AlNiGe (P$\bar{6}$2m) by ML-r²SCAN -> states at Fermi level 0.256 per eV per atom
Ga$_{4}$Cu$_{4}$La$_{2}$Sc (Immm) by ML-r²SCAN -> states at Fermi level 0.63 per eV per atom